Machine-learning estimates, not calculations

surrogate r²SCAN+rVV10 run on InP(110) with a Hf5Te4(100) overlayer (remark: this method failed a lab check: work of separation) finished: separation work = 0.5 J m⁻²
surrogate r²SCAN+rVV10 run on LuPd(100) with a Zr3AlN(021) overlayer finished: separation work = 3.5 J m⁻²
surrogate r²SCAN+rVV10 run on HfO2(010) [Pbca] with a LiPb(10-11) overlayer (remark: this method failed a lab check: work of separation) finished: separation work = 1.7 J m⁻²
surrogate r²SCAN+rVV10 run on V2B3(010) with a Ta2B(001) overlayer finished: separation work = 6.2 J m⁻²
surrogate r²SCAN+rVV10 run on NbIr(110) with a Ti2N(111) overlayer finished: separation work = 5.1 J m⁻²
surrogate r²SCAN+rVV10 run on NdHg(111) with a tetragonal YSi2(001) overlayer finished: separation work = 2.1 J m⁻²
surrogate r²SCAN+rVV10 run on Ti(0001) with a Cu3Au(111) overlayer finished: separation work = 4 J m⁻²
surrogate r²SCAN+rVV10 run on I4/mcm Ta2Ni(110) on P63/mmc TaS2(0001) finished: separation work = 3.1 J m⁻²
surrogate r²SCAN+rVV10 run on Fm-3m Co2FeAl(111) on Pm-3m Ti3AlC(100) finished: separation work = 4 J m⁻²
surrogate r²SCAN+rVV10 run on YZn(110) with a NbPd3(112) overlayer finished: separation work = 3.4 J m⁻²
surrogate r²SCAN+rVV10 run on HfGe2(001) with a Pd(100) overlayer finished: separation work = 4 J m⁻²
surrogate r²SCAN+rVV10 run on Pb(111) on YPO4(100) (zircon structure) (remark: this method failed a lab check: a work of adhesion's change between two substrates) finished: ideal work of separation (W_sep) = 0.4 J m⁻²
surrogate r²SCAN+rVV10 run on BaI2(101) with a Pd7Se4(010) overlayer (remark: this method failed a lab check: work of separation) finished: separation work = 0.8 J m⁻²
surrogate r²SCAN+rVV10 run on Cd(10-11) with a TaP(001) overlayer finished: separation work = 2.8 J m⁻²
surrogate r²SCAN+rVV10 run on CuPd(110) bonded to Zr-terminated Zr2SnC(0001) (remark: this method has passed no lab check, and failed one on pairs that react) finished: ideal work of separation (W_sep) = 4.4 J m⁻²
surrogate r²SCAN+rVV10 run on In4Se3(010) with a Sn(100) overlayer (remark: this method failed a lab check: work of separation) finished: separation work = 0.3 J m⁻²